These calculated values have been blurred a little, so none is exact

- germanium, vacancy-mediated P diffusion on the Ge sublattice, 1- charge state: approximate r2SCAN meta-GGA (remark: At the lowest form or the saddle a carrier is only weakly bound, and spreads over much of the supercell) migration barrier (in all three dimensions) 1.34 eV
- titanium(III) nitride, vacancy-mediated Nb diffusion on the Ti sublattice: approximate r2SCAN meta-GGA migration barrier (in all three dimensions) 4.59 eV
- SiGe [F-43m], Cr migration by the interstitial mechanism, ordered zinc-blende, charge +1, unpaired electrons: 5: approximate r2SCAN meta-GGA migration barrier (in all three dimensions) 0.64 eV
- molybdenum, vacancy-mediated Ge diffusion on the Mo sublattice: approximate r2SCAN meta-GGA migration barrier (in all three dimensions) 1.66 eV
- nickel disilicide [Fm-3m], vacancy-mediated As diffusion on the Si sublattice, fluorite-type: approximate r2SCAN meta-GGA migration barrier (in all three dimensions) 2.03 eV
- tin(IV) oxide [P42/mnm], vacancy-mediated Ta diffusion on the Sn sublattice, rutile, 3- charge state: approximate r2SCAN meta-GGA migration barrier (along [0 0 1]) 4.34 eV
- CaF2 [Fm-3m], Cu migration by the vacancy mechanism, fluorite-type, on Ca's site, paired with a vacancy of Ca, charge -2, unpaired electrons: 1: approximate HSE06 hybrid DFT migration barrier (in all three dimensions) 2.3 eV
- tantalum(IV) carbide [Fm-3m], F diffusing interstitially, rock-salt: approximate r2SCAN meta-GGA migration barrier (in all three dimensions) 1.4 eV
- boron nitride [F-43m], Sb diffusing interstitially, zinc-blende, 1- charge state: approximate HSE06 hybrid DFT migration barrier (in all three dimensions) 5.55 eV
- carborundum [P63mc], vacancy-mediated N diffusion on the Si sublattice, 4H, 2- charge state, unpaired electrons: 1: approximate r2SCAN meta-GGA migration barrier (within the (0 0 1) plane) 5.43 eV
- gallium monoarsenide, Ge diffusing interstitially, 2+ charge state: approximate r2SCAN meta-GGA migration barrier (in all three dimensions) 1.41 eV
- hafnium(IV) silicate [I41/amd], vacancy-mediated S diffusion on the O sublattice, zircon-type, neutral charge state: approximate r2SCAN meta-GGA (remark: At the highest saddle the closed shell isn't the lowest electronic state) migration barrier (in all three dimensions) 4.01 eV
- cadmium(II) telluride, B diffusing interstitially, 3+ charge state: approximate HSE06 hybrid DFT migration barrier (in all three dimensions) 1.63 eV
- strontium titanium oxide [I4/mcm], Cu diffusing interstitially, tetragonal, 2+ charge state, unpaired electrons: 1: approximate r2SCAN meta-GGA migration barrier (in all three dimensions) 1.58 eV
- aluminium oxide [R-3c], Ru diffusing interstitially, corundum, 1+ charge state, unpaired electrons: 1: approximate r2SCAN meta-GGA migration barrier (within the (0 0 1) plane) 2.77 eV
- tungsten(IV) selenide [P63/mmc], N diffusing interstitially, bulk 2H, 1- charge state: approximate r2SCAN meta-GGA migration barrier (within the (0 0 1) plane) 2.37 eV